Machine-learning estimates, not calculations

At the ML-predicted r2SCAN+rVV10 level, a Ni2Ge(100) (Pnma)/VB2(10-11) (P6/mmm) stack shows an ideal work of separation of 3.01 J/m^2. According to ML-predicted r2SCAN+rVV10, Fm-3m YSb(100) on Fddd TiSi2(111) has an ideal work of separation of 1.01 J/m^2. At the ML-predicted r2SCAN+rVV10 level, Fm-3m Pt(111) on R-3 ZnPdF6(01-12) (remark: this method failed a lab check: work of separation) shows an ideal work of separation of 1.01 J/m^2. According to ML-predicted r2SCAN+rVV10, a Rh(111) (Fm-3m)/BaCl2(001) (Pnma) stack (remark: this method failed a lab check: work of separation) has an ideal work of separation of 0.71 J/m^2. At the ML-predicted r2SCAN+rVV10 level, the MoB(110) (α-MoB type)/Al(111) interface (remark: this method has passed no lab check, and failed one on pairs that react) shows an ideal work of separation of 2.97 J/m^2. According to ML-predicted r2SCAN+rVV10, an Ag3PS4(100) (Pmn2_1)/ZnSnP2(110) (I-42d) stack has an ideal work of separation of 0.6 J/m^2. At the ML-predicted r2SCAN+rVV10 level, a TiTe2(0001) (P-3m1)/Ca3GeO(110) (Imma) stack (remark: this method failed a lab check: work of separation) shows an ideal work of separation of 1.07 J/m^2. According to ML-predicted r2SCAN+rVV10, Pm-3m NdHg(111) on Pbcm PbO(100) (remark: this method failed a lab check: work of separation) has an ideal work of separation of 0.89 J/m^2. According to ML-predicted r2SCAN+rVV10, a NbIr(100) (P4/mmm)/Zr5Ge3(10-10) (P6_3/mcm) stack has an ideal work of separation of 4.88 J/m^2. At the ML-predicted r2SCAN+rVV10 level, P63/mmc Ti2AlN(0001) on Pnnm InS(101) (remark: this method failed a lab check: work of separation) shows an ideal work of separation of 3.39 J/m^2. At the ML-predicted r2SCAN+rVV10 level, Cmcm NbB(010) on Fm-3m Cs2PtCl6(100) (remark: this method failed a lab check: work of separation) shows an ideal work of separation of 0.55 J/m^2. According to ML-predicted r2SCAN+rVV10, a HfSi2(010) (Cmcm)/LiPb(10-11) (R-3m) stack has an ideal work of separation of 2.32 J/m^2. At the ML-predicted r2SCAN+rVV10 level, the BaF2(110) (fluorite type)/CoAl(110) interface (remark: this method failed a lab check: a work of adhesion's change between two substrates) shows an ideal work of separation of 0.46 J/m^2. According to ML-predicted r2SCAN+rVV10, a NaBiO3(0001) (R-3)/SrMg2Sb2(0001) (P-3m1) stack has an ideal work of separation of 1.39 J/m^2. According to ML-predicted r2SCAN+rVV10, a Nb3B2(110) (P4/mbm)/BaS(100) (Fm-3m) stack (remark: this method failed a lab check: work of separation) has an ideal work of separation of 1.42 J/m^2. According to ML-predicted r2SCAN+rVV10, a Zr5Al3C(10-11) (P6_3/mcm)/Pa(101) (I4/mmm) stack has an ideal work of separation of 3.5 J/m^2.